Formula  Space group  Case  Functional  Surface energy [J/m2]
Cu2MgSiSe4  I-42m  (001) surface  ML-r²SCAN  0.3